ML estimates for known or invented materials (not calculations).

At the ML-r²SCAN level, Cu5AuS8 in F-43m, No. 216 shows an interband contribution to ε2 at 0.75 eV of 35.7.
At the ML-r²SCAN level, SrCo2Si2 in I4/mmm, No. 139 shows an interband contribution to ε2 at 0.75 eV of 23.5.